Estimated by a model fitted to DFT

TiAl(101) on a Li-terminated LiAlO₂(101) (γ-LiAlO2 structure) substrate / surrogate r²SCAN+rVV10 (remark: this method failed a lab check: a work of adhesion's change between two substrates) / work of interfacial separation per unit area: 1.1 J/m2
NiSi(011)/HfSe₂(0001) stack / surrogate r²SCAN+rVV10 (remark: this method failed a lab check: work of separation) / interface separation energy: 0.6 J/m2
Pt(001) on a Ta₂O₅(111) (B-type pentoxide structure) substrate / surrogate r²SCAN+rVV10 (remark: this method failed a lab check: a work of adhesion's change between two substrates) / work of interfacial separation per unit area: 1 J/m2
CuAu(101)/SrHg(110) stack / surrogate r²SCAN+rVV10 / interface separation energy: 2.1 J/m2